Values estimated by a neural network for real and hypothetical materials (not simulated directly):

Crystal	Symmetry	Functional	E_vac − E_F [eV]
orthorhombic Sr2Ge5I4(010) slab	Fmmm	ML-r²SCAN	4.19
tetragonal V5Rh3(210) slab	P-4m2	ML-r²SCAN	4.22